# ML estimates for materials that may not exist (not calculations)

We ran ML-r2SCAN on trigonal In4AcCaSrBa (P3m1) and found that its predicted band gap is 0.0 eV. We ran ML-r2SCAN with hybrid band edges on a-Be2Er2O5/ML molybdenum disulfide (remark: a learned potential made the glass; this method failed a lab check; 4f levels left out) and found that its electron barrier is 3.6 eV. We ran ML-r2SCAN on monoclinic CuRbF4 (P21/c) (remark: without LO-TO splitting) and found that its top optical phonon is 623 cm-1. We ran ML-r2SCAN on rhombohedral Be3Si4Ni3Ru6Se8 (R-3m) and found that its plasma frequency is 1.6 eV. When the (010) surface plane of monoclinic AuCsP2S7 (C2/c) is calculated with ML-r2SCAN+rVV10, the surface energy is 0.2 J/m2. When a tantalum monoboride/gallium nitride (0001) stack is calculated with ML-r2SCAN, the interface energy is 1.7 J/m². When hexagonal sodium iodate (P63) is calculated with ML-HSE06, the electronic permittivity is 3.0. We ran ML-r2SCAN on Sr3Al2V3Au3 (P4mm) and found that its plasma frequency is 2.3 eV. We ran ML-r2SCAN+rVV10 on trigonal ordered W0.25Mo0.75TeSe (P3m1) and found that its mean electron mass is 0.6 m_e. When the (11-20) surface plane of rhombohedral Rh4Ti3 (R-3) is calculated with ML-r2SCAN, the work function is 4.3 eV. When a chlorine dopant on an oxygen site in hexagonal V3Sn5O12F (P63/m) is calculated with ML-r2SCAN with HSE06 band edges (remark: further charges may be stable), the transition level above valence band (+1/0) is 1.7 eV. We ran ML-r2SCAN+rVV10 on Mo as a dilute alloying solute in rhombohedral antimony (R-3m) and found that its heat of solution from its element is 2.3 eV. When orthorhombic C8H7BrO4 (P2221) is calculated with ML-r2SCAN+rVV10, the mean electron mass is 7 m_e. When Pm-3m TbZn(110) on F-43m CuBr(110) is calculated with ML-r2SCAN+rVV10 with HSE06 band edges (remark: this method failed a lab check; 4f levels left out), the electron barrier is 0.7 eV. We ran ML-r2SCAN+rVV10 with HSE06 band edges on R-3c alumina(0001) grown on P-3m1 BaMg2Sb2(0001) and found that its valence offset (film less substrate) is -4.3 eV. We ran ML-r2SCAN+rVV10 on bilayer Zr2PTe2 (remark: this method failed a lab check) and found that its work of separation is 0.36 J/m². We ran ML-r2SCAN on a CaAl2/gallium antimonide (110) stack and found that its interface energy is 0.0 J/m². We ran ML-r2SCAN+rVV10 on triclinic ReTlH2Cl8 (P-1) and found that its hole mass is 3 m_e. We ran an ML model of a dielectric-dependent hybrid with spin–orbit coupling on the strontium zirconate/BaSn0.25Zr0.75O3 heterojunction, pseudomorphic on BiScO3(001) (remark: this method failed a lab check) and found that its electron barrier from the first layer into the second is -0.2 eV. We ran ML-r2SCAN+rVV10 on monoclinic B12H10O4S2 (P21/m) and found that its predicted band gap is 3.9 eV. When SiTi on a-HfO2 is calculated with ML-r2SCAN (remark: a learned potential made the glass), the unrelaxed work of separation is 2.3 J/m². We ran ML-r2SCAN with HSE06 band edges on Tb on AlN(000-1) (remark: this method failed a lab check; 4f levels left out) and found that its electron barrier is 2.1 eV. When a tungsten monoboride/β-Ga2O3(100) stack is calculated with ML-r2SCAN, the interface energy is 2.4 J/m². We ran ML-r2SCAN+rVV10 on cubic CdZr6Sb (Fm-3m) and found that its shear modulus is 49 GPa.